Compound & Space group & Functional & Result \\
\hline
InNaRb$_2$As$_2$ & Ibam, no. 72 & ML-HSEsol & density 4.26 g/cm³ \\
SrTi3Nb4O17 & Cmcm & ML-DFT (r2SCAN) & density 4.47 g/cm³ \\
Rb$_{2}$KMg$_{2}$H$_{7}$ & I4/mmm & ML-hybrid DFT (HSE06) & predicted band gap with spin-orbit coupling 4.41 eV \\
V5Mo2 & C2/m & ML-DFT (r2SCAN) & states at Fermi level 1.12 per eV per atom \\
WRbTeBr$_4$ & C2/m, no. 12 & ML-r²SCAN+U+rVV10 shifted to the HSE06 gap & onset of direct absorption at 1 per μm 1.67 eV \\
La8GeMg3Pd4 & R-3m & ML-r²SCAN+rVV10 & interband ε2 (1 eV) 33.5 \\
Ni3RhAs8 & P2/m & ML-DFT (r2SCAN) & resistivity times mean free path along best axis 16.3 ×10⁻¹⁶ Ω m² \\
TaLaGe$_3$ & P6$_3$/mmc, no. 194 & ML-DFT (r2SCAN) & unscreened plasma energy of free electrons 3.35 eV \\